ML estimates for materials that may not exist (not simulated directly):

Task: estimate the ML-r2SCAN result for YMgIn5 (space group #123).
Answer: elastic constant (C44) 16 GPa

Task: estimate the ML-r2SCAN result for Ti8Nb3Al8Cu6 (space group #62).
Answer: elastic constant (C44) 83 GPa

Task: estimate the ML-r2SCAN result for ZrOsSi (space group #189).
Answer: elastic constant (C44) 143 GPa

Task: estimate the ML-r2SCAN+U result for HfNi3O8 (space group #12).
Answer: elastic constant (C44) 78 GPa

Task: estimate the ML-r2SCAN+rVV10 result for BeCl2 (space group #72).
Answer: elastic constant (C44) 8 GPa

Q: What does ML-r2SCAN give for Pt9Au2Sn (space group #123)?
A: The elastic constant (C44) is 61 GPa.

Q: What does ML-r2SCAN+rVV10 give for KAgNpS3 (space group #63)?
A: The elastic constant (C44) is 10 GPa.

Task: estimate the ML-r2SCAN result for YPd4 (space group #87).
Answer: elastic constant (C44) 67 GPa